Estimates for ideal, clean interfaces

CsCl-type YbIn(111)/trigonal BeF2(10-11) stack / surrogate r2SCAN+rVV10 (remark: this method failed a lab check: work of separation) / ideal work of separation 1 J/m^2
NiAl(110) coating on β-gallia-type Ga2O3(100) / surrogate r2SCAN+rVV10 (remark: this method failed a lab check: a work of adhesion's change between two substrates) / ideal work of separation 1 J/m^2
zinc-blende BeTe(110)/tetragonal AgGaS2(101) stack / surrogate r2SCAN+rVV10 / ideal work of separation 0.4 J/m^2
cubic V3Sn(100)/cubic LaMg(100) stack / surrogate r2SCAN+rVV10 / ideal work of separation 2.3 J/m^2
cubic Ir(100)/cubic Mg2Sn(110) stack / surrogate r2SCAN+rVV10 (remark: this method failed a lab check: work of separation) / ideal work of separation 3.7 J/m^2
B2 HoMg(100)/tetragonal PdHg(111) stack / surrogate r2SCAN+rVV10 / ideal work of separation 3.4 J/m^2
bcc V(110)/monoclinic As2Te3(201) stack / surrogate r2SCAN+rVV10 (remark: this method failed a lab check: work of separation) / ideal work of separation 3.1 J/m^2
tetragonal BaNb7O9(001)/monoclinic CuAl(001) stack / surrogate r2SCAN+rVV10 / ideal work of separation 1.5 J/m^2
hexagonal Tb(0001)/delafossite PtCoO2(01-12) stack / surrogate r2SCAN+rVV10 / ideal work of separation 4.2 J/m^2
SiO2(001) [I-42d]/rhombohedral NaYS2(10-14) stack / surrogate r2SCAN+rVV10 / ideal work of separation 1.2 J/m^2
P63/mcm Zr5Al3C(10-10) on I-42d ZnSnAs2(110) / surrogate r2SCAN+rVV10 (remark: this method failed a lab check: work of separation) / ideal work of separation 2.3 J/m^2
R-3 ScCl3(0001) on P63mc AlN(0001)A / surrogate r2SCAN+rVV10 / ideal work of separation 1 J/m^2